Surrogate-model predictions for known or invented materials (not calculations).

Within ML-r2SCAN+U, RaTb$_{2}$Fe$_{2}$O$_{7}$ [P4$_{2}$/mnm] is found to have a hole effective mass of 1.74 m_e.
CsTl$_{2}$In$_{3}$I$_{6}$ [C2/m] was studied in ML-r2SCAN+rVV10, where its hole effective mass equals 0.58 m_e.
Within ML-r2SCAN+U, MnSnF4 [Pmn21] is found to have a hole effective mass of 4.1 m_e.
Mg$_{2}$Mn(PO$_{4}$)$_{2}$ [P2$_{1}$/c] was studied in ML-r2SCAN+U, where its hole effective mass equals 21.9 m_e.
Within ML-r2SCAN+U, GdMnSbO$_{6}$ [P4$_{2}$nm] is found to have a hole effective mass of 2.46 m_e.
Within ML-r2SCAN+U+rVV10, Fe$_{2}$(C$_{2}$O$_{4}$)(AuPO$_{4}$)$_{2}$·4H$_{2}$O [P2$_{1}$/c] is found to have a hole effective mass of 7.5 m_e.
Within ML-r2SCAN+rVV10, C$_{4}$H$_{9}$Br$_{2}$NO$_{2}$Pb$_{2}$ [P-1] is found to have a hole effective mass of 1.62 m_e.
Zn$_{2}$AlO$_{2}$N [Cmc2$_{1}$] (carriers: holes) was studied in ML-HSE06 with spin-orbit coupling where it matters, averaged at 300 K, over all directions, where its direction-averaged hole mass from HSE06 equals 2.06 m_e.
K$_{2}$CsInCl$_{6}$ [R3] was studied in ML-r2SCAN+rVV10, where its hole effective mass equals 20.2 m_e.
Within ML-r²SCAN, BaBiRuO$_{6}$ [P312] is found to have a hole effective mass of 7.7 m_e.
CsLiRe2O8 [P-1] was studied in ML-r²SCAN, where its hole effective mass equals 16.8 m_e.
Tl12Mo2WS12 [P21/m] was studied in ML-r2SCAN+rVV10, where its hole effective mass equals 1.88 m_e.